Estimates for ideal, clean interfaces

We ran ML-predicted r2SCAN+rVV10 on the cubic FeCo(110)/β′-NbRu(110) interface and found that its work of separation is 4.85 J m⁻².
When P4/mbm V3B2(100) on P42/mnm V8N(100) is calculated with ML-predicted r2SCAN+rVV10, the work of separation is 6.11 J m⁻².
When Im-3m Ta(110) on C2/m ZnV2O6(001) is calculated with ML-predicted r2SCAN+rVV10 (remark: this method failed a lab check: work of separation), the work of separation is 2.85 J m⁻².
We ran ML-predicted r2SCAN+rVV10 on the orthorhombic Cu$_{2}$GeTe$_{3}$(101)/tetragonal BaSe$_{3}$(100) interface (remark: this method failed a lab check: work of separation) and found that its work of separation is 0.58 J m⁻².
When the tetragonal TaP(001)/cubic PbS(100) interface is calculated with ML-predicted r2SCAN+rVV10 (remark: this method failed a lab check: work of separation), the work of separation is 3.07 J m⁻².
We ran ML-predicted r2SCAN+rVV10 on the monoclinic ZrTe$_{3}$(001)/cubic SrS(100) interface (remark: this method failed a lab check: work of separation) and found that its work of separation is 0.34 J m⁻².
When VC(110) with a TiAl(101) overlayer is calculated with ML-predicted r2SCAN+rVV10 (remark: this method has passed no lab check, and failed one on pairs that react), the work of separation is 4.76 J m⁻².
When the cubic FeNi$_{3}$(100)/tetragonal TeO$_{2}$(100) interface is calculated with ML-predicted r2SCAN+rVV10 (remark: this method failed a lab check: work of separation), the work of separation is 2.29 J m⁻².
We ran ML-predicted r2SCAN+rVV10 on the fcc Pd(100)/β′-TaRu(101) interface and found that its work of separation is 4.94 J m⁻².
We ran ML-predicted r2SCAN+rVV10 on the tetragonal Y$_{2}$BiO$_{2}$(103)/α-Pt$_{2}$Si(100) interface and found that its work of separation is 1.79 J m⁻².
When the L12 NbIr$_{3}$(100)/hexagonal Dy(10-10) interface is calculated with ML-predicted r2SCAN+rVV10, the work of separation is 4.69 J m⁻².
We ran ML-predicted r2SCAN+rVV10 on the tetragonal Ir$_{3}$Si(001)/L10 NbIr(110) interface and found that its work of separation is 5.83 J m⁻².